MgAu2GaAl [P4/nmm] by ML-DFT-r2SCAN -> shear modulus 23.1 GPa
BaW3(LiO3)4 [Fd-3m] by ML-r2SCAN+U -> hole mass 5.2 m_e
film of Cd(0001) on BaO-terminated BaZrO3(001) (cubic perovskite structure) by ML-r2SCAN+rVV10 (remark: this method failed a lab check) -> work of separation 0.60 J/m²
PrCuSe2 [P2_1/c], H_i by ML-r2SCAN with HSE06 band edges (remark: further charges may be stable; 4f levels left out) -> transition level above valence band (+1/0) 0.68 eV
Fm-3m TaC(100) on Fm-3m NiSi2(110) by ML-r2SCAN+rVV10 (remark: this method failed a lab check) -> work of separation 1.75 J/m²
c-BN(110) covered by Hf5Si3 by ML-r2SCAN with HSE06 band edges (remark: this method failed a lab check) -> electron barrier 3.03 eV
non-crystalline S-Ga-As (4 at.% Ga and 2 at.% As, balance S) by an ML model of a learned potential -> density 2.10 g/cm³
C8H8N8O7 [P-1], at 300 kelvin by ML-DFT-r2SCAN -> isotopically pure lattice thermal conductivity 1.53 W/(m K)
corundum-type Cr2O3(0001)/cubic SrZrO3(110) interface by ML-r2SCAN+rVV10 (remark: this method failed a lab check) -> work of separation 1.86 J/m²
yttrium oxide fluoride [Pnma] by ML-DFT-r2SCAN -> mean electron mass 1.25 electron masses
hexagonal Cr2AlC(0001)/cubic LaMg(110) interface by ML-r2SCAN+rVV10 (remark: this method failed a lab check) -> work of separation 3.08 J/m²
tetragonal ZnGa2S4(100)/rhombohedral Al2O3(01-12) interface by ML-r2SCAN+rVV10 (remark: this method failed a lab check) -> work of separation 0.36 J/m²
monolayer phosphorene on VS2 by ML-r2SCAN+rVV10 -> unrelaxed work of separation 0.33 J/m²
GaTi3VSe8 [R3m] by ML-GW (G0W0 from HSE06) -> estimated band gap 0.72 eV
Sr4Ta2O9 [P6_3/m], (0001) surface by ML-DFT-r2SCAN -> ionization potential 3.73 eV
non-crystalline SiLaON (33.1 at.% Si, 8.3 at.% La, 18.8 at.% O and 39.9 at.% N) by ML-DFT-r2SCAN (remark: a learned potential made the glass) -> static dielectric constant 11.8
Nb3Pt/Al2O3 gate stack, interfacial oxygen 2 nm⁻² by ML-DFT-r2SCAN (remark: a learned potential made the glass) -> unrelaxed work of separation 2.67 J/m²
B2 PrCd(100) on a tetragonal SnO2(110) substrate by ML-r2SCAN+rVV10 with HSE06 band edges (remark: this method failed a lab check; 4f levels left out) -> electron barrier -0.69 eV
Eu2GeSe4 [P2_1/m], Li_Ge by ML-r2SCAN with HSE06 band edges (remark: further charges may be stable) -> transition level above valence band (+1/0) 0.38 eV
SnGe4As2F2 [P-1] by ML-r2SCAN+rVV10 -> mean electron mass 0.29 electron masses
non-crystalline zinc gallium aluminum oxide (Ga/(Zn+Ga+Al) = 0.33, Al/(Zn+Ga+Al) = 0.23) by ML-r2SCAN+rVV10 (remark: a learned potential made the glass) -> density 4.76 g/cm³
YTc4Si2 [Cmmm] by ML-DFT-r2SCAN -> bulk modulus 183 GPa
Hf3OS5 [C222_1], (110) surface by ML-r2SCAN+rVV10 -> surface energy 0.65 J/m²
Ba4V2O9 [P63/m], O vacancy by ML-DD-RSH-CAM (remark: further charges may be stable) -> transition level above valence band (+1/0) 4.79 eV
cubic LaSe(100)/cubic KBr(100) interface by ML-r2SCAN+rVV10 (remark: this method failed a lab check) -> work of separation 0.35 J/m²
CsTe3PdRh [R-3] by ML-r2SCAN+rVV10 -> estimated band gap 0.27 eV
Ti4ZnSi7 [I2_12_12_1], (312) surface by ML-BEEF-vdW, on RPBE's structures -> adsorption energy of N by BEEF-vdW -1.35 eV
amorphous Al49Mo39Y12 oxide by ML-r2SCAN with HSE06's shift (remark: a learned potential made the glass; this method failed a lab check) -> estimated Tauc gap 4.14 eV
Rh2SiTe3 [Cc], Te_Si by ML-r2SCAN+rVV10 with HSE06 band edges (remark: further charges may be stable) -> transition level above valence band (0/-1) 0.53 eV
SrxPb1−xHfO3 (x = 0.5)/BiLuO3, (001) orientation, at the in-plane lattice constant of PbHf0.25Ti0.75O3 by an ML model of a dielectric-dependent hybrid + SOC (remark: this method failed a lab check) -> electron barrier from the first layer into the second -0.27 eV
Be19SiN10S2 [P63/mmc], (10-10) surface by ML-DFT-r2SCAN -> ionization potential 4.15 eV
Ca3TiSi2N6 [P-3m1] by ML-r2SCAN+rVV10 -> bulk modulus 171 GPa